Wherever a method is named below, the value is a machine-learned estimate of what it would give, not a calculation or measurement. Some random noise has been added.

The segregation energy (best interface site versus semiconductor bulk, negative values favour pile-up) for a substitutional Bi atom at the NbS/Si(001) interface (remark: an idealized interface), according to ML-predicted r2SCAN, is about -1.7 eV.
Our ML-predicted HSE06 estimate of the pairwise binding energy for the nearest-neighbour pair of a single B atom replacing Si and the Hf_Ge substitutional defect in SiGe (remark: all defects neutral) is 0.5 eV.
For reference, the ML-predicted r2SCAN minimum segregation energy (interface minus semiconductor interior, at the most favourable site) for YIr2 on Ge(110) with the Al interstitial at the interface (remark: an idealized interface) is about -3.6 eV.
Question: For a dopant-vacancy complex of composition N2V in Ge (Fd-3m) (remark: all defects neutral), what is the total binding energy in ML-predicted HSE06? Answer: about 3.5 eV.
In this work, the work of separation for Ru(0001) on TaB(111) (CrB structure) with O at 8.2 atoms per nm² trapped beneath the film (remark: not checked against measurements) at the ML-predicted r2SCAN level is 0.9 J/m².
Q: What is the ML-predicted r2SCAN+rVV10 interfacial work of separation (both surfaces relaxed, impurity retained by the one that binds it more strongly) for a film of Pd(111) on ZnO(10-10) (wurtzite structure) with N at 10.9 atoms per nm² at the interface (remark: this method failed a lab check: a work of adhesion's change between two substrates)? A: about 0.4 J/m².
For a complex of Sb occupying one S site and a single Au interstitial at nearest-neighbour separation in ZnS (F-43m) (remark: all defects neutral), the binding energy at the ML-predicted HSE06 level of theory is about 1.31 eV.
Method: ML-predicted r2SCAN+rVV10; property: interfacial work of separation (both surfaces relaxed, impurity retained by the one that binds it more strongly); structure: the Au(111)-on-B-ended W2B(001) (CuAl2 structure) interface carrying 7.6e14 atoms/cm² of Cr (remark: this method has passed no lab check, and failed one on pairs that react); value: 3.37 J/m².
What does ML-predicted HSE06 give for the defect-pair binding energy (all species neutral, positive for attraction) of Re on a host lattice site paired with an extra Nb atom between lattice sites at nearest-neighbour distance in Si (Fd-3m)? about 1.72 eV.
Within the ML-predicted r2SCAN approximation, the relaxed separation work (lower of the values for leaving the impurity on the film or on the substrate) for In(101) bonded to B-ended aluminium diboride-type VB2(0001) with an amount of C equivalent to 0.86 ML in between (remark: not checked against measurements) takes the value 0.7 J/m2.
We report the ML-predicted HSE06 defect binding energy (pair and separate parts all uncharged, positive means bound) for Cr on the Si sublattice directly beside the Re_Si substitutional defect in silicon as 1.7 eV.
